Properties predicted by machine learning

When Zn3NbLi2 (#123) is calculated with ML-r2SCAN, the lowest plasmon is 13.9 eV.